{"formula": "In0.4375Ga0.5625As/Al0.8125Ga0.1875Sb, strained to MgTe (001)", "xc": "ML-HSE06+SOC", "remark": "this method failed a lab check", "valence band discontinuity ΔE_v (positive if higher in In0.4375Ga0.5625As) [eV]": 0.1}
{"formula": "Tl (0001) contact to ML PdS2", "xc": "ML-r2SCAN+rVV10 with HSE06 band edges", "remark": "this method failed a lab check", "n-type Schottky barrier [eV]": 0.4}
{"formula": "glassy phosphorus tungsten oxide (P0.89W0.11O2.555)", "xc": "ML-DFT-r2SCAN", "remark": "a learned potential made the glass", "DC dielectric constant": 6.3}
{"formula": "Ba5Sr2 intermetallic", "sg": "R-3m", "case": "(0001) face", "xc": "ML-DFT-r2SCAN", "work function φ [eV]": 2.5}